Neural-network predictions for possibly hypothetical materials (not first-principles results)

* PtSi on a GaN(0001) substrate: ML-r²SCAN γ_int 1.01 J m⁻²